ML estimates (not first-principles results):

According to ML-r2SCAN, TaV2B(100) (I23) has a vacuum work function of 3.95 eV.
According to ML-r²SCAN+rVV10, C8H4Br6 (P21/c) has a predicted energy gap of 3.33 eV.